At the ML-hybrid DFT (HSE06) level, NdCu2ScTeSe3 (space group P63mc) shows an energy of formation of -1.3 eV per atom.
According to an ML model of a dielectric-dependent hybrid + SOC, the interface of La0.5Y0.5LuO3 with PbTi0.5Ge0.5O3 grown on AgTa0.25Nb0.75O3(001) (remark: this method failed a lab check) has an electron barrier from the first layer into the second of -2.9 eV.
At the ML-DD-RSH-CAM level, interstitial H in K2TeO3 (space group P-3) (remark: further charges may be stable) shows a transition level above valence band (0/-1) of 5.0 eV.
At the ML-DFT (r2SCAN) level, the sodium metatantalate(02-21) surface (space group R3c, no. 161) shows a surface energy of 1.3 J/m².